At the ML-HSE06 + SOC level, the junction between AlAs0.125P0.875 and MgSe on a (001) MgS0.125Se0.875 substrate (remark: this method failed a lab check) shows an electron barrier from the first layer into the second of 0.60 eV.
According to ML-DFT-PBEsol, a (0001)-oriented surface of Ba2SiO4 [R-3] has an ionization potential of 3.63 eV.
At the ML-DFT-r2SCAN level, AlHfMgB6 [P6mm] shows a shear modulus of 161 GPa.
According to ML-r2SCAN+rVV10, an orthorhombic LaYO3(100)/monoclinic TaON(100) junction (remark: this method failed a lab check) has a work of separation of 2.20 J/m².
According to ML-DFT-r2SCAN, In3NiSc8 [P63mc] has a formation energy of -0.44 eV/atom.
At the ML-r2SCAN+rVV10 level, PuBr4 [I41/amd] shows a shear modulus of 10.2 GPa.
According to ML-r2SCAN+rVV10 with HSE06 band edges, the interface between Ga(010) and BaO(110) has an electron barrier of 0.41 eV.
At the ML-r2SCAN+rVV10 level, glassy Te0.4Bi0.39Al0.12W0.09O1.835 (remark: a learned potential made the glass) shows a density of 6.68 g/cm³.